A fitted model's guesses for real and hypothetical materials (not first-principles results)

With ML-r²SCAN+U shifted to the HSE06 gap, we obtain for Cu2CrO5 (C2/m, no. 12) a Δn at 589 nm of 0.37.

With ML-r²SCAN shifted to the HSE06 gap, we obtain for Ba2(CN2)Cl2 (C2/m, no. 12) a Δn at 589 nm of 0.238.

Calculations on Cs3GdI4Br2 (C2, no. 5) with ML-r²SCAN+rVV10 shifted to the HSE06 gap yield a Δn at 589 nm of 0.0173.

Calculations on Li3Cl8 (P21/c) with ML-r²SCAN shifted to the HSE06 gap yield a Δn at 589 nm of 0.89.

With ML-r²SCAN+rVV10 shifted to the HSE06 gap, we obtain for C32H36Cl2N4O4Ir (P-1, no. 2) a Δn at 589 nm of 0.44.

With ML-r²SCAN shifted to the HSE06 gap+SOC, we obtain for Ba2ClBrF2 (P4mm, no. 99) a Δn at 589 nm of 0.0146.

Calculations on Ca3Ge2As6SeO24 (C2/m, no. 12) with ML-r²SCAN shifted to the HSE06 gap yield a Δn at 589 nm of 0.081.

Calculations on Na2AcFeO4 (P1, no. 1) with ML-r²SCAN+U shifted to the HSE06 gap yield a Δn at 589 nm of 0.050.

Calculations on Sr2CuUO6 (P21/c, no. 14) with ML-r²SCAN shifted to the HSE06 gap+SOC yield a Δn at 589 nm of 0.069.

With ML-r²SCAN+U shifted to the HSE06 gap, we obtain for MgV4ZnPo4O20 (P-1, no. 2) a Δn at 589 nm of 0.128.

Calculations on KNa2TiBr6 (P-1, no. 2) with ML-r²SCAN+U+rVV10 shifted to the HSE06 gap yield a Δn at 589 nm of 0.0223.

Calculations on Ba2ZnPoO6 (C2/m) with ML-r²SCAN shifted to the HSE06 gap yield a Δn at 589 nm of 0.055.

Calculations on KCaZnBr5 (C2/c, no. 15) with ML-r²SCAN shifted to the HSE06 gap+SOC yield a Δn at 589 nm of 0.0233.

With ML-r²SCAN shifted to the HSE06 gap, we obtain for KO3 (P21, no. 4) a Δn at 589 nm of 0.44.

Calculations on KTlBr4 (P212121) with ML-r²SCAN+rVV10 shifted to the HSE06 gap yield a Δn at 589 nm of 0.043.

With ML-r²SCAN shifted to the HSE06 gap+SOC, we obtain for ZnP6ON10 (C2/m, no. 12) a Δn at 589 nm of 0.087.

Calculations on Li2MnF6 (P42/mnm, no. 136) with ML-r²SCAN+U shifted to the HSE06 gap yield a Δn at 589 nm of 0.036.

With ML-r²SCAN+U shifted to the HSE06 gap, we obtain for Ti17O24P6 (C2) a Δn at 589 nm of 0.55.

Calculations on Ba2Sr3V6CoO22 (R3m, no. 160) with ML-r²SCAN+U shifted to the HSE06 gap yield a Δn at 589 nm of 0.055.

With ML-r²SCAN+rVV10 shifted to the HSE06 gap, we obtain for Ca6N2Te3 (R-3c, no. 167) a Δn at 589 nm of 0.063.

Calculations on K2Ra2ZnHgTe3O12 (P-1, no. 2) with ML-r²SCAN shifted to the HSE06 gap yield a Δn at 589 nm of 0.143.

Calculations on K2Li14Hf3O14 (Immm, no. 71) with ML-r²SCAN shifted to the HSE06 gap yield a Δn at 589 nm of 0.0213.

With ML-r²SCAN shifted to the HSE06 gap, we obtain for CaBiVO5 (P21/c, no. 14) a Δn at 589 nm of 0.079.

Calculations on Tl3Pb5I8Cl5 (C2/m) with ML-r²SCAN+rVV10 shifted to the HSE06 gap yield a Δn at 589 nm of 0.125.

Calculations on C24H12 (P21/c) with ML-r²SCAN+rVV10 shifted to the HSE06 gap yield a Δn at 589 nm of 0.91.

Calculations on K2CeAcSe4 (P2/m) with ML-r²SCAN+rVV10 shifted to the HSE06 gap yield a Δn at 589 nm of 0.110.

With ML-r²SCAN shifted to the HSE06 gap+SOC, we obtain for Bi2MgSnO6 (P4mm, no. 99) a Δn at 589 nm of 0.126.

With ML-r²SCAN+rVV10 shifted to the HSE06 gap, we obtain for ThCo9H9N5O3 (P-1, no. 2) a Δn at 589 nm of 0.64.

Calculations on K5BrCl4 (R-3m, no. 166) with ML-r²SCAN+rVV10 shifted to the HSE06 gap yield a Δn at 589 nm of 0.0011.

Calculations on C7H14Cl2O3 (I4mm, no. 107) with ML-r²SCAN+rVV10 shifted to the HSE06 gap yield a Δn at 589 nm of 0.035.

With ML-r²SCAN shifted to the HSE06 gap, we obtain for RbCuF5 (Immm, no. 71) a Δn at 589 nm of 1.71.

With ML-r²SCAN+rVV10 shifted to the HSE06 gap, we obtain for CuC3H7S2 (P-1, no. 2) a Δn at 589 nm of 0.26.